A fitted model's guesses

Li2Co3F8 (C2/m) was studied in ML-HSE06 hybrid DFT, where its ε_∞ equals 2.2.
Within ML-HSE06, on the structure from r2SCAN+U, magnesioferrite (magnesium ferrite) is found to have an ε_∞ of 4.3.
Within ML-r2SCAN meta-GGA, Y2ReO5 (P4/n) is found to have an electronic dielectric permittivity ε_el (r2SCAN meta-GGA) of 5.1.
triclinic Sr3Ca3MoWO12 (P1) was studied in ML-r2SCAN meta-GGA, where its electronic dielectric permittivity ε_el (r2SCAN meta-GGA) equals 4.1.